At the ML-r2SCAN+rVV10 level, B4H9C2O3 in P-1, triclinic shows a predicted Eg of 6.03 eV.